Neither calculated nor measured, every value below is a machine-learned model's estimate of what the named method would find. Some random noise has been added.

Our ML-r2SCAN estimate of the relaxed interfacial work of separation for Sn-ended Zr2SnC(0001) (211 MAX structure) covered first with Mn impurities at 1.2e15 cm⁻² and then with Fe(110) (remark: not checked against measurements) is 2.83 J/m2.
According to ML-HSE06, the pair binding energy (energy of the isolated neutral defects minus that of the neutral pair) for a pair of adjacent defects in 4H-SiC comprising the V_Si defect and one Zn atom in an interstitial position equals 8.91 eV.
Using ML-HSE06, we find that the pair dissociation energy (energy needed to split the neutral pair into isolated neutral defects) for a complex of Pd at a site normally held by Si and interstitial Au at nearest-neighbour separation in SiGe (F-43m) is 1.76 eV.
With exchange and correlation described by ML-HSE06, the neutral binding energy (referenced to the two isolated neutral defects, positive if pairing is favoured) for a pair of adjacent defects in SiGe comprising an extra Nb atom between lattice sites and the Be_Ge substitutional defect is 1.66 eV.
Within ML-HSE06, the binding energy (separated minus paired, all defects neutral) for Pt at an interstitial site next to one vanadium atom in an interstitial position in LaAlO3 comes to 1.0 eV.
When Ir(001) bonded to Ga2O3(11-20) (corundum structure) with B at an areal density of 13.0 nm^-2 in between (remark: this method failed a lab check: a work of adhesion's change between two substrates) is treated with ML-r2SCAN+rVV10, the work of separation (relaxed separated slabs minus the joined interface, per unit area, with the impurity on its preferred side) is 2.8 J/m2.
Next is the Se-on-Si substitution at the boundary between SiGe(110) and a film of Mo (bcc) (remark: an idealized interface), where ML-r2SCAN puts the segregation energy at -2.6 eV.
Here the dopant segregation energy (best interface site relative to the semiconductor interior, negative if the interface is preferred) for the Sn-on-Si substitution at the interface that Si(001) forms with Nb4N5 (remark: an idealized interface) is given by ML-r2SCAN as -0.3 eV.
The ML-r2SCAN functional places the interfacial segregation energy for substitutional Mg on the Si site at the boundary between Si(111) and a film of Al (remark: an idealized interface) at -1.58 eV.
ML-HSE06 predicts the interstitial trapping energy for an extra S atom between lattice sites added to a single As2V defect in germanium (remark: all defects neutral) to be about 2.6 eV.
Note that the ML-HSE06 attachment energy (one extra neutral interstitial joining a neutral cluster, positive if bound) for one Cr atom in an interstitial position added to the dopant-decorated vacancy Be4V in germanium is 1.4 eV.
ML-r2SCAN+rVV10 | an interface holding F at 0.55 monolayer coverage between Cu(111) and RuO2(100) (rutile structure) (remark: this method has passed no lab check, and failed one on pairs that react) | relaxed work of separation (cost per unit area of detaching the film, with the impurity on the more favourable face) | 1.32 J/m²
Within the ML-r2SCAN approximation, the best-site segregation energy for interstitial W at the interface of ZrGe (FeB type) on SiGe(001) (remark: an idealized interface) takes the value about -2.9 eV.
For a system consisting of a layer of Pt(001) on a substrate of SrF2(111) (fluorite structure) with 4.3 atoms/nm² of H sandwiched between them (remark: not checked against measurements), the ML-r2SCAN relaxed film-substrate work of separation is 0.2 J/m2.
In the case of a single SP2V defect in silicon, the total binding energy (neutral cluster relative to all its separate neutral parts, positive if bound) from ML-HSE06 is 6.04 eV.
The ML-r2SCAN functional places the segregation energy (minimum dopant energy over interface sites minus its energy within the semiconductor) for an extra H atom between lattice sites at the boundary between Si(001) and a film of amorphous Al0.6Si0.4O1.7 (remark: an idealized interface; a learned potential made the glass) at -0.8 eV.
ML-r2SCAN+rVV10 work of separation (relaxed, with the impurity staying on whichever surface gives the lower energy) for an overlayer of Cd(0001) on SnO(001) (litharge structure) with 1.1e15 atoms/cm² of S at the buried interface (remark: this method failed a lab check: a work of adhesion's change between two substrates): 0.43 J/m2.
For the relaxed interfacial work of separation of the interface between Nb(110) and LaOCl(001) (matlockite structure) containing 5.9e14 F atoms per square centimetre (remark: not checked against measurements), ML-r2SCAN yields 0.6 J/m2.
